Surrogate-model predictions

Formula, Space group, Case, Functional, Remark, Result
Si, -, nickel in an interstitial position next to vanadium in an interstitial position, surrogate HSE06, -, E_b (positive = bound) for (Ni_i-vanadium_i)^× from Ni_i^× + vanadium_i^× 0.42 eV
romarchite (SnO), -, first-neighbour pair formed by the K interstitial and Cd substituting for Sn, ML-estimated HSE06, -, complex binding energy for total charge -1 0.68 eV
baddeleyite-type HfO2, -, substitutional Cu on the Hf site paired with the Sn-on-Hf substitution at nearest-neighbour distance, ML-estimated HSE06, -, reaction energy gain for Cu_Hf(-2) + Sn_Hf(0) → Cu_Hf–Sn_Hf(-2) 0.21 eV
wurtzite BeO, P63mc, complex of substitutional In on the Be sublattice and interstitial C, ML-HSE06, shallow levels aren't counted, transition level below conduction band (+2/+1) 6.49 eV
β-Ga2O3, C2/m, substitutional Hf on the Ga site paired with P occupying one O site at nearest-neighbour distance, ML-predicted HSE06, -, binding energy for Hf_Ga(+1) + P_O(+5) → Hf_Ga–P_O(+6) -1.9 eV
zinc-blende BAs, -, Zn on B's site next to interstitial H, ML-predicted HSE06, -, neutral-state association energy 1.8 eV
zinc-blende ZnSe, F-43m, nearest-neighbor pair of Ga at a Zn site and Ga at a Se site, surrogate HSE06, -, binding energy of the +2 complex 0.08 eV
rutile SnO2, -, B on Sn's site next to a vacancy of Sn, ML-estimated HSE06, shallow levels aren't counted, ε(-1/-2) − E_V 2.21 eV
bulk 2H-WSe2, -, Cu on W's site next to P on W's site, estimated HSE06, shallow levels aren't counted, -1/-2 thermodynamic level below the CBM 0.67 eV
β-Si3N4, -, complex of substitutional Be on the Si sublattice and a V_Si vacancy, ML-HSE06, -, binding energy (positive if they attract) (Fermi level at the conduction band's bottom) -2.83 eV
rock-salt MgO, -, Al_Mg-Be_Mg pair, ML-estimated HSE06, -, binding energy when E_F lies at the valence band's top -0.18 eV
wurtzite AlN, -, P on Al's site next to Zn on Al's site, surrogate HSE06, shallow levels aren't counted, "-1/-3 level, VBM-referenced 5.41 eV"
bulk 2H-MoS2, -, Cl on S's site next to Ga on S's site, ML-predicted HSE06, -, binding energy of the complex formed via Cl_S(+1) + Ga_S(0) → Cl_S–Ga_S(+1) 0.24 eV
C, -, "Nb_C–V_C complex carrying total charge 0, diamond-cubic", ML-r2SCAN, -, migration barrier 7.85 eV
3C-SiC, -, Ca at a C site next to substitutional Sb on the C sublattice, ML-estimated HSE06, -, binding energy for Ca_C(0) + Sb_C(+1) → Ca_C–Sb_C(+1) 0.9 eV
WC-type tantalum mononitride, -, vacancy-mediated vanadium diffusion on the N sublattice, ML-estimated r²SCAN, -, migration barrier 4.82 eV
bixbyite Sc2O3, -, complex of a Cd_Sc substitution and Zr substituting for Sc, ML-predicted HSE06, -, binding energy with pair and constituents neutral 4.59 eV
bulk hexagonal BN, -, O at a site normally held by N directly beside Co at an interstitial site, estimated HSE06, -, charge-neutral pair binding energy 1.86 eV
quartz (SiO2), P3221, Li on Si's site next to interstitial H, ML-estimated HSE06, -, binding energy (positive if they attract) (Li_Si(+1) + H_i(+1) → Li_Si–H_i(+2)) 0.8 eV
GaN, P63mc, "Se(N) diffusing via V(N), q = +2, wurtzite", estimated HSE06, -, long-range migration barrier 4.41 eV
cubic GaSb, -, complex of an Al_Ga substitution and a Sb_i interstitial, ML-HSE06, shallow levels aren't counted, transition level above valence band (+1/0) 0.43 eV
monoclinic ZrO2, -, N on O's site next to Si on O's site, ML-predicted HSE06, -, pair binding energy for a Fermi level at mid-gap 2.61 eV
germanium, -, Re substituting for Ge paired with interstitial O, surrogate HSE06, shallow levels aren't counted, position of the +1/0 level above the VBM 0.72 eV
zinc-blende SiGe, F-43m, "O-on-Ge substitution as a nearest neighbour of Sn on the Ge sublattice, an ordered alloy", ML-estimated HSE06, -, binding energy (attraction positive) for O_Ge(0) + Sn_Ge(0) → O_Ge–Sn_Ge(0) 0.48 eV
InGaZnO4, P2/m, "Li on Ga's site next to Si on Ga's site, an ordered alloy", estimated HSE06, shallow levels aren't counted, 0/-1 ionization level above the VBM 0.85 eV
bixbyite In2O3, Ia-3, iron substituting for indium beside calcium in place of one indium atom, ML-HSE06, -, binding energy for Ca_In(-1) + Fe_In(0) → Ca_In–Fe_In(-1) 0.11 eV
A-type La2O3, -, complex of one C atom in an interstitial position and a vacancy on the La sublattice at nearest-neighbour separation, ML-HSE06, -, binding energy evaluated at mid-gap 4.31 eV
zinc-blende InP, -, Ga at a site normally held by In adjacent to the Si_In substitutional defect, ML-estimated HSE06, -, binding energy (positive if they attract) (Ga_In(0) + Si_In(+1) → Ga_In–Si_In(+1)) -0.04 eV
rutile TiO2, -, Ta-on-Ti substitution and interstitial K side by side, ML-HSE06, -, binding energy of the +1 complex -0.02 eV
YF3, -, "diffusing Sb interstitials, q = +5, orthorhombic", ML-predicted r2SCAN, -, activation energy for migration 2.42 eV
α-Al2O3, -, Li substituting for Al beside In on the Al site, ML-predicted HSE06, shallow levels aren't counted, +1/0 level below the conduction band minimum 7.36 eV
cubic Y2O3, -, C_O-C_O complex, estimated HSE06, shallow levels aren't counted, +2/0 thermodynamic level (from VBM) 3.65 eV